Estimated by a model fitted to DFT

Task: estimate the ML-r²SCAN+rVV10 result for a film of Zr9S2(001) on tungsten monoboride (001).
Answer: W_sep 4.1 J m⁻²

Q: What does ML-r²SCAN+rVV10 give for a film of yttrium dihydride (111) on scandium oxysulfide (0001) (remark: this method failed a lab check: work of separation)?
A: The W_sep is 1.85 J m⁻².

Task: estimate the ML-r²SCAN+rVV10 result for a film of HoTl(110) on TbZn(110).
Answer: W_sep 2.48 J m⁻²

Q: What does ML-r²SCAN+rVV10 give for a film of palladium monosilicide (101) on InGaP2(100) [zincblende (110)] (remark: this method failed a lab check: work of separation)?
A: The W_sep is 1.32 J m⁻².

Q: What does ML-r²SCAN+rVV10 give for a film of hexagonal lanthanum(0001) on silver(111)?
A: The W_sep is 2.06 J m⁻².

Q: What does ML-r²SCAN+rVV10 give for a film of indium monotelluride (110) on tetragonal germanium dioxide (110) (remark: this method failed a lab check: work of separation)?
A: The W_sep is 0.96 J m⁻².

Q: What does ML-r²SCAN+rVV10 give for a film of LaNi2(100) on molybdenum phosphide (0001)?
A: The W_sep is 3.46 J m⁻².

Q: What does ML-r²SCAN+rVV10 give for a film of Nb3Au(100) on Cr3C(011)?
A: The W_sep is 4.83 J m⁻².